A fitted model's guesses (not calculations)

ML-r2SCAN+rVV10 gives a-Si-Ge-Mg-O (cation ratio Si:Ge:Mg = 40:38:22) (remark: a learned potential made the glass) a ΔEf of -2.46 eV per atom.
ML-r2SCAN+rVV10 predicts that amorphous Sr48Te38Ti14 oxide (remark: a learned potential made the glass) has a ΔEf of -2.43 eV per atom.
ML-r2SCAN+rVV10 gives amorphous zirconium-selenium-sulfur (17 at.% Zr, 66 at.% Se and 17 at.% S) (remark: a learned potential made the glass) a ΔEf of -0.51 eV per atom.
ML-r2SCAN+rVV10 predicts that amorphous Si70P22Nb8 oxide (remark: a learned potential made the glass) has a ΔEf of -2.78 eV per atom.
ML-r²SCAN predicts that hafnium-nickel-phosphorus metallic glass (43 at.% Hf, 28 at.% Ni and 29 at.% P) (remark: a learned potential made the glass) has a ΔEf of -0.84 eV per atom.
ML-r2SCAN+rVV10 gives amorphous Hf73Y27 oxynitride with 46% N (remark: a learned potential made the glass) a ΔEf of -2.81 eV per atom.
ML-r2SCAN+rVV10 predicts that a-B33.4La8.9O46.2N11.5 (remark: a learned potential made the glass) has a ΔEf of -2.47 eV per atom.
ML-r2SCAN+rVV10 gives a-Sn-Al-Zr-Zn-O (cation ratio Sn:Al:Zr:Zn = 72:17:6:5) (remark: a learned potential made the glass) a ΔEf of -2.06 eV per atom.
ML-r2SCAN+rVV10 gives amorphous Se61As24Te15 (remark: a learned potential made the glass) a ΔEf of 0.02 eV per atom.
ML-r2SCAN+rVV10 predicts that amorphous Ti76Hf24 oxide (remark: a learned potential made the glass) has a ΔEf of -3.41 eV per atom.
ML-r2SCAN+rVV10 predicts that amorphous Hf86Sc9Y5 oxide (remark: a learned potential made the glass) has a ΔEf of -3.76 eV per atom.
ML-r2SCAN+rVV10 gives amorphous germanium-tellurium-selenium-sulfur (15 at.% Ge, 21 at.% Te, 44 at.% Se and 20 at.% S) (remark: a learned potential made the glass) a ΔEf of -0.06 eV per atom.
ML-r2SCAN+rVV10 predicts that amorphous germanium-silicon-selenium (7 at.% Ge, 24 at.% Si and 69 at.% Se) (remark: a learned potential made the glass) has a ΔEf of -0.32 eV per atom.
ML-r2SCAN+rVV10 predicts that amorphous tellurium-sulfur (78 at.% Te and 22 at.% S) (remark: a learned potential made the glass) has a ΔEf of 0.13 eV per atom.
ML-r2SCAN+rVV10 gives amorphous Ta35W33Si32 oxide (remark: a learned potential made the glass) a ΔEf of -2.68 eV per atom.
ML-r2SCAN+rVV10 predicts that a-In-Sn-Zn-Si-O (cation ratio In:Sn:Zn:Si = 60:21:11:8) (remark: a learned potential made the glass) has a ΔEf of -1.86 eV per atom.
ML-r2SCAN+rVV10 gives a-IGTO (In:Sn:Ga = 69:20:11) (remark: a learned potential made the glass) a ΔEf of -1.80 eV per atom.
ML-r2SCAN+rVV10 gives a-Pb-Hf-Zr-Al-O (cation ratio Pb:Hf:Zr:Al = 57:26:11:6) (remark: a learned potential made the glass) a ΔEf of -2.47 eV per atom.
ML-r2SCAN+rVV10 predicts that a-Si0.217B0.59C0.193:H (17 at.% H, ρ = 2.501 g/cm³) (remark: a learned potential made the glass) has a ΔEf of 0.23 eV per atom.
ML-r2SCAN+rVV10 predicts that amorphous bismuth-boron-nitrogen (27 at.% Bi, 11 at.% B and 62 at.% N, ρ = 2.277 g/cm³) (remark: a learned potential made the glass) has a ΔEf of -0.07 eV per atom.
ML-r2SCAN+rVV10 predicts that amorphous Hf84Au13O3 at 2.153 g/cm³ (remark: a learned potential made the glass) has a ΔEf of -0.15 eV per atom.
ML-r2SCAN+rVV10 gives a-Zr-Ta-Ti-O (cation ratio Zr:Ta:Ti = 51:35:14) (remark: a learned potential made the glass) a ΔEf of -3.38 eV per atom.
ML-r2SCAN+rVV10 gives a-Sn-Zn-Al-Ga-O (cation ratio Sn:Zn:Al:Ga = 49:22:17:12) (remark: a learned potential made the glass) a ΔEf of -1.98 eV per atom.
ML-r2SCAN+rVV10 gives a-La-Si-Hf-O (cation ratio La:Si:Hf = 37:33:30) (remark: a learned potential made the glass) a ΔEf of -3.53 eV per atom.